Mo0.16W0.84S2 | ML-estimated band-gap energy | 2.00 eV